Task: estimate the ML-r²SCAN result for CaLa4MgGa6Rh8 in P-4m2, #115.
Answer: compression modulus 103 GPa

Task: estimate the ML-r2SCAN+rVV10 with HSE06 band edges result for rutile-type ZnF2(100) covered by Pb(001).
Answer: barrier height ΦBn 0.29 eV